Properties predicted by machine learning for real and hypothetical materials (not calculations).

compound, symmetry, system, functional, result
La3CF5, No. 15, for T = 300 K, ML-r2SCAN, isotopically pure lattice thermal conductivity 2.20 W/(m K)
Ba2IrPb2IF11, No. 2, -, ML-r2SCAN, mean lattice thermal conductivity with one isotope of each element at 300 K by the Boltzmann equation in r2SCAN 0.82 W/(m K)
RbGdMgSe3, No. 2, for T = 300 K, ML-r2SCAN, isotopically pure lattice thermal conductivity 1.06 W/(m K)
SrSi2O5, No. 2, for T = 300 K, ML-r2SCAN, isotopically pure lattice thermal conductivity 5.2 W/(m K)
Zn3Te2S, No. 4, for T = 300 K, ML-r2SCAN, isotopically pure lattice thermal conductivity 9.3 W/(m K)
LaAsS, No. 62, temperature: 300, ML-r2SCAN, mean lattice thermal conductivity with one isotope of each element at 300 K by the Boltzmann equation in r2SCAN 5.0 W/(m K)
Zr2Ru3Bi2, R3m, at 300 K, ML-r2SCAN, isotopically pure lattice thermal conductivity 7.8 W/(m K)
Al2MnO5, No. 15, for T = 300 K, ML-r2SCAN+U, isotopically pure lattice thermal conductivity 22.1 W/(m K)
ordered LiAlTe1.5Se0.5, No. 5, for T = 300 K, ML-r2SCAN+rVV10, isotopically pure lattice thermal conductivity 6.5 W/(m K)
lanthanum niobate, No. 15, -, ML-r2SCAN, mean lattice thermal conductivity with one isotope of each element at 300 K by the Boltzmann equation in r2SCAN 2.77 W/(m K)
LaRe2NO11, No. 54, for T = 300 K, ML-r2SCAN+rVV10, isotopically pure lattice thermal conductivity 0.92 W/(m K)
Co3Mn4O14, No. 9, for T = 300 K, ML-r2SCAN+U, isotopically pure lattice thermal conductivity 34 W/(m K)
Na5CoO2Te, No. 123, -, ML-r2SCAN, mean lattice thermal conductivity with one isotope of each element at 300 K by the Boltzmann equation in r2SCAN 1.84 W/(m K)
Al2Te5, No. 58, -, ML-r2SCAN+rVV10, mean lattice thermal conductivity with one isotope of each element at 300 K by the Boltzmann equation in r2SCAN 2.99 W/(m K)
ordered Zn1.5Hg0.5GaCuTe3S, No. 82, -, ML-r2SCAN, mean lattice thermal conductivity with one isotope of each element at 300 K by the Boltzmann equation in r2SCAN 2.47 W/(m K)
Sr6ZnHf(BO3)6, C2221, at 300 K, ML-r2SCAN, isotopically pure lattice thermal conductivity 1.33 W/(m K)
Ba3Sr3Ta4O16, P-1, at 300 K, ML-r2SCAN, isotopically pure lattice thermal conductivity 2.11 W/(m K)
AgZn2AlTe4, No. 119, -, ML-r2SCAN+rVV10, mean lattice thermal conductivity with one isotope of each element at 300 K by the Boltzmann equation in r2SCAN 4.0 W/(m K)
Li5NpN4, No. 71, -, ML-r2SCAN, mean lattice thermal conductivity with one isotope of each element at 300 K by the Boltzmann equation in r2SCAN 7.1 W/(m K)
SrPtCl6, No. 163, for T = 300 K, ML-r2SCAN+U, isotopically pure lattice thermal conductivity 0.76 W/(m K)
NaMoH2F8, Cccm, at 300 K, ML-r2SCAN+U, isotopically pure lattice thermal conductivity 1.00 W/(m K)
ordered Cd0.25Zn0.75Te, No. 31, -, ML-r2SCAN, mean lattice thermal conductivity with one isotope of each element at 300 K by the Boltzmann equation in r2SCAN 6.8 W/(m K)
cadmium fluoride, No. 225, for T = 300 K, ML-r2SCAN, isotopically pure lattice thermal conductivity 4.9 W/(m K)
KBa2Nb2MoO9, P-1, at 300 K, ML-r2SCAN, isotopically pure lattice thermal conductivity 6.0 W/(m K)